Learned estimates of DFT results for known or invented materials.

ML-r²SCAN+rVV10 gives rhombohedral CdIn₆Br₈ (R3̄, No. 148) an electron band mass of 0.7 m_e.
ML-r²SCAN+rVV10, without spin-orbit coupling, averaged at 300 K, over all directions predicts that tetragonal Cs₃AuI₂ (P4/mmm, No. 123) has an average hole effective mass of 1.0 m_e.
ML-RPBE gives triclinic Ca₈In₃(001) (P1̄, No. 2) a RPBE adsorption energy of H of -0.7 eV.
ML-r²SCAN predicts that tetragonal V₂PtO₇(112) (I4̄m2, No. 119) has a γ_surf of 0.7 J m-2.
ML-r²SCAN gives orthorhombic Ra₃TaTiN₅ (Cmm2, No. 35) an ε(0) of 21.
ML-GGA-PBEsol predicts that hexagonal AlZnFe₂Ir₂ (P6̄, No. 174) has a ρ(300 K) of 31 μΩ cm.
ML-r²SCAN+rVV10 gives the (013) surface of TiNbAs (Pnnm) a WF of 4.1 eV.
ML-RPBE predicts that monoclinic YNbO₄(100) (P2₁/c, No. 14) has a RPBE adsorption energy of N of 2.9 eV.